Machine-learning estimates, not calculations

| crystal | theory | remark | work of separation [J/m2] |
|---|---|---|---|
| I4/m Hf5Te4(110) on R-3m SnSb2Te4(0001) | ML-estimated r2SCAN+rVV10 | this method failed a lab check: work of separation | 0.61 |